Machine-learning estimates

Crystal & Method & Remark & Predicted optical band gap (Tauc) [eV] \\
\hline
amorphous Si79B15Hf6 oxynitride with 20% N & ML-r²SCAN with HSE06's shift & a learned potential made the glass; this method failed a lab check & 5.28 \\